1. Ru with La in solid solution (600 K): ML-DFT (r2SCAN) free energy of segregation to grain boundaries -1.61 eV
2. Ir with B in solid solution (900 K): ML-DFT (r2SCAN) free energy of segregation to grain boundaries -1.59 eV
3. Al with La in solid solution (700 K): ML-DFT (r2SCAN) free energy of segregation to grain boundaries -1.80 eV
4. Co with Ca in solid solution (500 K): ML-DFT (r2SCAN) free energy of segregation to grain boundaries -1.50 eV
5. Ti with Br in solid solution (800 K): ML-DFT (r2SCAN) free energy of segregation to grain boundaries -0.53 eV
6. P in hcp Co at 650 K: ML-DFT (r2SCAN) free energy of segregation to grain boundaries -0.78 eV
7. Cu with S in solid solution (400 K): ML-DFT (r2SCAN) free energy of segregation to grain boundaries -1.04 eV
8. Ni with Mg in solid solution (750 K): ML-DFT (r2SCAN) free energy of segregation to grain boundaries -0.55 eV
9. Al with H in solid solution (550 K): ML-DFT (r2SCAN) free energy of segregation to grain boundaries -0.20 eV
10. Nb in W at 850 K: ML-DFT (r2SCAN) free energy of segregation to grain boundaries -0.30 eV
11. Au with As in solid solution (850 K): ML-DFT (r2SCAN) free energy of segregation to grain boundaries -0.37 eV
12. W with Al in solid solution (500 K): ML-DFT (r2SCAN) free energy of segregation to grain boundaries -0.57 eV
13. Pt with Ir in solid solution (650 K): ML-DFT (r2SCAN) free energy of segregation to grain boundaries 0.05 eV
14. Ir with Te in solid solution (400 K): ML-DFT (r2SCAN) free energy of segregation to grain boundaries -1.37 eV
15. P in Al at 450 K: ML-DFT (r2SCAN) free energy of segregation to grain boundaries -0.61 eV
16. Cu with Tl in solid solution (700 K): ML-DFT (r2SCAN) free energy of segregation to grain boundaries -0.73 eV
17. Co with Te in solid solution (800 K): ML-DFT (r2SCAN) free energy of segregation to grain boundaries -0.83 eV
18. Pd with Al in solid solution (500 K): ML-DFT (r2SCAN) free energy of segregation to grain boundaries -0.18 eV
19. Rh with F in solid solution (900 K): ML-DFT (r2SCAN) free energy of segregation to grain boundaries -1.33 eV
20. Ti with Sr in solid solution (700 K): ML-DFT (r2SCAN) free energy of segregation to grain boundaries -0.48 eV
21. Pd with Cr in solid solution (700 K): ML-DFT (r2SCAN) free energy of segregation to grain boundaries -0.06 eV
22. Ti with Ta in solid solution (800 K): ML-DFT (r2SCAN) free energy of segregation to grain boundaries -0.21 eV
23. Ru with Hg in solid solution (500 K): ML-DFT (r2SCAN) free energy of segregation to grain boundaries -0.91 eV